Machine-learning estimates, not calculations

| crystal | method | work of separation [J/m²] |
|---|---|---|
| Ti(10$\bar{1}$1) [P6$_3$/mmc]/Ac(100) [Fm$\bar{3}$m] | ML-predicted r2SCAN+rVV10 | 2.26 |
| P21 HfZrO4(10-2) [ferroelectric hafnia (210)] on Pcca BiGaO3(001) | ML-predicted r2SCAN+rVV10 | 1.56 |